{"compound": "Fe6Ag2Sb2IrPd", "space_group": "Pmm2", "method": "ML-r2SCAN", "elastic stiffness C13 [GPa]": 95}
{"compound": "Al₃Fe₂V", "space_group": "P-3m1", "method": "ML-r2SCAN", "width of the hyperbolic region [eV]": 0.000}
{"compound": "PtCe2Zn2Ge2", "space_group": "R-3m", "method": "ML-r2SCAN", "absorptive part ε2 of the complex permittivity for 633 nm light": 20.5}
{"compound": "LaO₆RhSr₃", "space_group": "R-3c", "system": "300 K", "method": "ML-r2SCAN", "median vg (heat carriers) [km/s]": 2.81}